KSn2CeF8 (P2/m) by ML-DFT-HSE06 → estimated band gap Eg 3.52 eV
a-Ge₀.₁₄Te₀.₃₆Se₀.₅ by ML-r2SCAN with HSE06's shift (remark: a learned potential made the glass; this method failed a lab check) → estimated Tauc-plot optical bandgap 1.03 eV
AlTa11In12 (R32), (01-12) surface by ML-DFT (LDA) → work function φ 4.43 eV
monoclinic Y₂C₂O₇ (010) surface (P2₁/m, no. 11), from the bulk band edges by ML-DFT-r2SCAN → ionization energy 7.09 eV
monoclinic Na₂Ti₄O₉ (C2/m, no. 12), neutral missing O atom (v_{O}), O-rich limit by ML-DFT-r2SCAN → E_form 5.49 eV
In0.25Ga0.75As0.0625P0.9375/Zn0.875Mg0.125S0.375Se0.5Te0.125 on InP(001) by ML-HSE06 + spin-orbit coupling (remark: this method failed a lab check) → band offset VBM(In₀.₂₅Ga₀.₇₅As₀.₀₆₂₅P₀.₉₃₇₅) − VBM(Zn₀.₈₇₅Mg₀.₁₂₅S₀.₃₇₅Se₀.₅Te₀.₁₂₅) 0.53 eV
orthorhombic LaSc₃C₃ (Pnma, no. 62) by ML-DFT-r2SCAN → bulk modulus B 106 GPa
TiTa3C4 (Cmmm) by ML-DFT-r2SCAN → bulk modulus B 324 GPa
hexagonal ErInO₃ by ML-DFT-r2SCAN → r2SCAN-calculated ε_inf 4.09
La (111) deposited on TiO₂ (101) (rutile structure) by ML-r2SCAN+rVV10 with HSE06 band edges → Schottky barrier to the conduction band 0.35 eV
KRb3Be2H8 (P3m1) by ML-DFT-HSE06 → high-frequency dielectric constant ε∞ 2.56
triclinic VFeP₂H₂O₁₀ (P-1, no. 2) by ML-r2SCAN+U → shear modulus 51 GPa
I-42d ZnGeAs2(100) on Cmc21 SrBi2Ta2O9(100) by ML-r2SCAN+rVV10 with HSE06 band edges → band offset VBM(ZnGeAs₂) − VBM(SrBi₂Ta₂O₉) 2.99 eV
HoN₀.₃₉O₀.₉₁ gate dielectric on 4H-SiC by ML-r2SCAN with hybrid band edges (remark: a learned potential made the glass; this method failed a lab check; 4f levels left out) → conduction band offset (Ho₁O₀.₉₁N₀.₃₉ minus 4H-SiC) -0.41 eV
tetragonal Na₄Au₂O (102) surface (P4/nmm, no. 129) by ML-r2SCAN+rVV10 → E_surf 0.49 J/m²
Hf2ZrN (Pnna), (101) surface by ML-DFT-r2SCAN → E_surf 2.19 J/m²